Values estimated by a neural network for real and hypothetical materials (not simulated directly).

compound & method & n-type barrier height [eV] \\
\hline
rutile-structured TiO$_2$(101)–La(111) interface & ML-r2SCAN+rVV10 with HSE06 band edges & 0.35 \\
BaO(001)–Ga(010) interface & ML-r2SCAN+rVV10 with HSE06 band edges & 1.33 \\
Sr$_2$TiO$_4$(001)–Fe(110) interface & ML-r2SCAN+rVV10 with HSE06 band edges & 0.04 \\
CaTiO$_3$(100)–Pd(111) interface & ML-r2SCAN+rVV10 with HSE06 band edges & 0.63 \\